# Output of a DFT surrogate for real and hypothetical materials (not simulated directly)

Compound  Space group  System  Theory  Remark  Result
cubic As4SnSr4  P-43n  -  ML-r²SCAN+rVV10  -  directionally averaged lattice thermal conductivity κl at 300 K for a monoisotopic composition (Peierls–Boltzmann equation, r2SCAN) 1.68 W/mK
a-HfSiO4 with a Bi3Cu overlayer, with 7 O/nm² at the interface  -  -  ML-r²SCAN  a learned potential made the glass  W_sep (unrelaxed) 1.53 J m⁻²
monoclinic CuHLiO5S  P21/m  native O interstitial  ML-r²SCAN with HSE06 band edges  further charges may be stable  (+/0) defect level above the top of the valence band 1.19 eV
tetragonal AlRuSc3  P4/mmm  -  ML-PBEsol  -  modulus of rigidity (G) 51 GPa
monoclinic C10H13Cl3CoN4  Cc  -  ML-r²SCAN+rVV10  -  me* 18.6 m_0
orthorhombic HfMgZn3  Cmcm  -  ML-r²SCAN  -  enthalpy of formation -0.17 eV per atom
ML Bi2Te3 on a Zn (0001) electrode  -  -  ML-r²SCAN+rVV10 with HSE06 band edges  this method failed a lab check  ΦBn -0.67 eV
triclinic C6H20CoN2O12  P-1  -  ML-r²SCAN+U+rVV10  -  estimated electronic band gap 3.35 eV
tetragonal Al12Hf3Pd3ZnZr3  P4mm  -  ML-r²SCAN  -  enthalpy of formation -0.62 eV per atom
monoclinic La2Ge2H14C10O9  C2/m  -  ML-HSE06, on the structure from r²SCAN  -  ε∞ (HSE06) 2.78
cubic Cu3S3Sb  P213  (2 1 0) surface plane, from the bulk band edges  ML-r²SCAN+rVV10  -  VBM depth below vacuum 5.41 eV
monoclinic H14OsC18SO  C2/m  -  ML-r²SCAN+rVV10  -  me* 5.0 m_0
KLiNb4P2S20  P1  -  ML-HSEsol  -  static dielectric constant 7.8
Ti2AuGa3  Imm2  -  ML-r²SCAN  -  estimated electronic band gap 0.00 eV
monolayer HfS2 on NiSi2(110)  -  -  ML-r²SCAN+rVV10 with HSE06 band edges  this method failed a lab check  ΦBn 0.32 eV
Mg2Cu on AlN (000-1)  -  -  ML-r²SCAN with HSE06 band edges  this method failed a lab check  ΦBn 2.01 eV